Machine-learning estimates, not calculations

| Formula | Symmetry | System | Functional | Remark | Transition level above valence band (0/-1) [eV] |
|---|---|---|---|---|---|
| polar orthorhombic HfO$_2$ | No. 29 | pair made of O on the Hf site and substitutional Y on the Hf site | ML-predicted hybrid DFT (HSE06) | shallow levels aren't counted | 1.56 |